Rough figures, taken from calculations and perturbed at random

monoclinic HfO2, N_O-Ti_Hf complex / approximate HSE06 / ε(-1/-2) above the valence band maximum: 4.11 eV